## Fm-3m Xe(100) on Im-3m W(100), fit 3
ML-r2SCAN+rVV10 results
shortest nearest-neighbor distance across the interface: 3.38 Å

## Cs(110) (Im-3m) grown on GaN(10-10) (P6₃mc)
ML-r2SCAN+rVV10 results
shortest nearest-neighbor distance across the interface: 2.95 Å

## CuTe(001) (Pmmn) grown on Cu₂ZnSnS₄(100) (I-4)
ML-r2SCAN+rVV10 results
shortest nearest-neighbor distance across the interface: 3.41 Å

## CaF₂(111) (Fm-3m) grown on CoPt(100) (P4/mmm)
ML-r2SCAN+rVV10 results
shortest nearest-neighbor distance across the interface: 2.16 Å

## Pb(111) (Fm-3m) grown on Bi₂Se₃(0001) (R-3m)
ML-r2SCAN+rVV10 results
shortest nearest-neighbor distance across the interface: 3.24 Å

## F-43m ZnS(110) on P4/nmm BaHfN2(001), fit 2
ML-r2SCAN+rVV10 results
shortest nearest-neighbor distance across the interface: 3.19 Å

## CdS(10-10) (P6₃mc) grown on MgGeP₂(110) (I-42d)
ML-r2SCAN+rVV10 results
shortest nearest-neighbor distance across the interface: 2.29 Å

## LuMg(100) (Pm-3m) grown on Cs₂S(100) (Pnma)
ML-r2SCAN+rVV10 results
shortest nearest-neighbor distance across the interface: 3.04 Å

## Pmn21 WTe2(001) on Fd-3m Si(111)
ML-r2SCAN+rVV10 results
shortest nearest-neighbor distance across the interface: 2.68 Å

## Ag(110) (Fm-3m) grown on V₈N(210) (P4₂/mnm)
ML-r2SCAN+rVV10 results
shortest nearest-neighbor distance across the interface: 2.56 Å

## LuPO₄(110) (I4₁/amd) grown on CuNbO₃(021) (C2/m)
ML-r2SCAN+rVV10 results
shortest nearest-neighbor distance across the interface: 2.03 Å

## W(111) (Im-3m) grown on GaPO₄(0001) (P3₁21)
ML-r2SCAN+rVV10 results
shortest nearest-neighbor distance across the interface: 2.00 Å

## FeRh(100) (Pm-3m) grown on Ge₂As₂Te₅(0001) (P-3m1)
ML-r2SCAN+rVV10 results
shortest nearest-neighbor distance across the interface: 2.61 Å

## LaMg(100) (Pm-3m) grown on TbVO₄(110) (I4₁/amd)
ML-r2SCAN+rVV10 results
shortest nearest-neighbor distance across the interface: 2.23 Å

## CdS(111)A (F-43m) grown on Ar(111) (Fm-3m)
ML-r2SCAN+rVV10 results
shortest nearest-neighbor distance across the interface: 3.50 Å

## La(0001) (P6₃/mmc) grown on CaGe₂O₅(010) (P-1)
ML-r2SCAN+rVV10 results
shortest nearest-neighbor distance across the interface: 2.29 Å

## CoPt(100) (P4/mmm) grown on Ar(111) (Fm-3m)
ML-r2SCAN+rVV10 results
shortest nearest-neighbor distance across the interface: 3.35 Å

## CaPtO₃(010) (Cmcm) grown on TlErS₂(0001) (R-3m)
ML-r2SCAN+rVV10 results
shortest nearest-neighbor distance across the interface: 2.73 Å

## Si₂N₂O(110) (Cmc2₁) grown on Rb₂PtS₂(001) (Immm)
ML-r2SCAN+rVV10 results
shortest nearest-neighbor distance across the interface: 2.37 Å

## Ta₆S(100) (C2/c) grown on PtS(101) (P4₂/mmc)
ML-r2SCAN+rVV10 results
shortest nearest-neighbor distance across the interface: 2.37 Å

## Fm-3m PbF2(111) on I4/mmm Ba2SnO4(001), fit 2
ML-r2SCAN+rVV10 results
shortest nearest-neighbor distance across the interface: 2.40 Å

## NiGe(001) (Pnma) grown on Na₃Sb(10-11) (P6₃/mmc)
ML-r2SCAN+rVV10 results
shortest nearest-neighbor distance across the interface: 2.59 Å

## ThN(111) (Fm-3m) grown on CaTiO₃(010) (Pnma)
ML-r2SCAN+rVV10 results
shortest nearest-neighbor distance across the interface: 2.34 Å

## I-4 ZnGa2Te4(100) on P41212 SiO2(001)
ML-r2SCAN+rVV10 results
shortest nearest-neighbor distance across the interface: 1.81 Å